Machine-learning estimates, not calculations

Q: What does estimated r2SCAN give for interstitial phosphorus diffusion in 3C-SiC (F-43m) (singly positive)?
A: The migration barrier is 1.99 eV.